Rough figures, taken from calculations and perturbed at random

With approximate r2SCAN, we obtain for the -4 state of vacancy-assisted Hf on Zr sites (with V_Zr) in ZrO2 (monoclinic) a long-range migration barrier (along [0 0 1]) of 2.72 eV. With approximate HSE06, we obtain for the S_O-V_Ga complex in β-Ga2O3 (remark: S_O–v_Ga(+3) can rearrange into a lower defect; S_O–v_Ga can rearrange into a lower defect) a thermodynamic +3/0 level above the valence band of 2.79 eV.